Machine-learning estimates (not calculations).

RaSr₇Ta₃₂O₈₈ in P312, #149 | ML-hybrid DFT (HSE06) | predicted band gap 5.14 eV
amorphous Hf67Fe22Zr11 oxynitride with 50% N | ML-r2SCAN+rVV10 (remark: a learned potential made the glass) | formation energy -2.41 eV/atom
P2₁3 ZrOS(110) on F4̄3m BeS(110) | ML-r2SCAN+rVV10 with HSE06 band edges | valence offset (film less substrate) -0.38 eV
Co2VO5 in Pnnm | ML-r2SCAN+U | electron effective mass 6.3 m_e
amorphous As61Al39 oxynitride with 35% N | an ML model of a learned potential | density 3.81 g/cm³
Y₄TaNb₃O₁₆ in Pmm2, #25 | ML-DFT (r2SCAN) | static dielectric constant 36.0
interface of β-Ga₂O₃ with β-In₀.₅Al₀.₅GaO₃, pseudomorphic on β-Al₁.₂₅Ga₀.₇₅O₃(010) | an ML model of a dielectric-dependent hybrid + SOC (remark: this method failed a lab check) | hole barrier from the first layer into the second -0.30 eV
Ag₂BiAlS₄ in Pmn2₁, #31, Sᵢ migration, path: the easiest | ML-HSE06 on a learned potential's paths | migration barrier 0.60 eV
La3Zr2Sn2Sb in Cmcm, (110) surface | ML-DFT (r2SCAN) | surface energy 1.03 J/m2
YCaIn₂ in P4/mmm, #123 | ML-DFT (r2SCAN) | predicted band gap 0.00 eV
YScCu₅Ni₂Pt in P1̄, #2, Ni–Sc antisite pair, charge: 0 | ML-DFT (r2SCAN) | energy to exchange two nearby atoms 1.50 eV
CsCdInAs2 in C2/m | ML-r2SCAN+rVV10 | hole mass 0.61 m_e
Sc4SbPTe2 in P2/m, (111) surface | ML-r2SCAN+rVV10 | work function 3.63 eV
CuRuO3F in P-1, Fe on Cu's site, in the growth that favours it most | ML-r2SCAN with HSE06 band edges (remark: further charges may be stable) | formation energy with Fermi level in mid gap 0.28 eV
Cd₃SiO₅ in P4/nmm, #129, In dopant on a Cd site (InCd) | ML-r2SCAN with HSE06 band edges (remark: further charges may be stable) | transition level above valence band (+1/0) 2.49 eV
CsCrH₂F₆ in C2/c, #15 | ML-r2SCAN+U (remark: without LO-TO splitting) | highest zone-center phonon 2818 cm-1